Values estimated by a neural network for known or invented materials:

Ba3BiRh (space group Pm-3m, cubic) / ML-r2SCAN+rVV10 / unscreened Drude plasma frequency ħω_p 2.1 eV
Bi2O7Zn3 (space group I4/mmm, tetragonal) / ML-r2SCAN / unscreened Drude plasma frequency ħω_p 2.6 eV
Pt2ScY2 (space group C2/m, monoclinic) / ML-r2SCAN / unscreened Drude plasma frequency ħω_p 2.5 eV
Au2InPd5 (space group Pbam, orthorhombic) / ML-r2SCAN / unscreened Drude plasma frequency ħω_p 4.3 eV
CoCu5In6 (space group Cmmm, orthorhombic) / ML-r2SCAN / unscreened Drude plasma frequency ħω_p 5.5 eV
AgAuPd2 (space group P4/mmm, tetragonal) / ML-r2SCAN / unscreened Drude plasma frequency ħω_p 6.4 eV
As6Ge3La24O3S8Sb2 (space group Cmmm, orthorhombic) / ML-r2SCAN+rVV10 / unscreened Drude plasma frequency ħω_p 2.4 eV
BaMgPd10 (space group Pmmm) / ML-r2SCAN / unscreened Drude plasma frequency ħω_p 4.1 eV
Ta3RhSi2 (space group R3) / ML-r2SCAN / unscreened Drude plasma frequency ħω_p 2.1 eV
ordered Hf1.5Zr4.5Ge2S (space group Fmm2, orthorhombic) / ML-r2SCAN / unscreened Drude plasma frequency ħω_p 2.7 eV
LiFe2 (space group Pmma) / ML-r2SCAN / unscreened Drude plasma frequency ħω_p 4.5 eV
LaZnFe6SnGe3 (space group P3) / ML-r2SCAN / unscreened Drude plasma frequency ħω_p 2.5 eV
Ca2Ga12Ni (space group Pnnm, orthorhombic) / ML-r2SCAN / unscreened Drude plasma frequency ħω_p 4.5 eV
Si2Hf2Ge (space group P4/mbm) / ML-r2SCAN / unscreened Drude plasma frequency ħω_p 3.7 eV
Cr2TaW (space group Fm-3m, cubic) / ML-r2SCAN / unscreened Drude plasma frequency ħω_p 6.0 eV
N8AuTe2 (space group C2/m) / ML-r2SCAN / unscreened Drude plasma frequency ħω_p 1.6 eV
CHf2Pd2Sn2 (space group P4/mmm, tetragonal) / ML-r2SCAN / unscreened Drude plasma frequency ħω_p 4.4 eV
InPtZn2 (space group P63/mmc, hexagonal) / ML-r2SCAN / unscreened Drude plasma frequency ħω_p 6.3 eV
Ag3La6MgRu6Sn2 (space group Cm, monoclinic) / ML-r2SCAN / unscreened Drude plasma frequency ħω_p 2.2 eV
Au2P2YZn (space group P-3m1, trigonal) / ML-r2SCAN / unscreened Drude plasma frequency ħω_p 4.0 eV
BeCuGe2La2 (space group P-6m2, hexagonal) / ML-r2SCAN / unscreened Drude plasma frequency ħω_p 2.7 eV
Cr7La8O13P3Sb6 (space group R-3, rhombohedral) / ML-r2SCAN / unscreened Drude plasma frequency ħω_p 1.5 eV
MoGa2 (space group Cmcm) / ML-r2SCAN / unscreened Drude plasma frequency ħω_p 2.5 eV
Mg2PdPt6 (space group P4/nmm, tetragonal) / ML-r2SCAN / unscreened Drude plasma frequency ħω_p 4.9 eV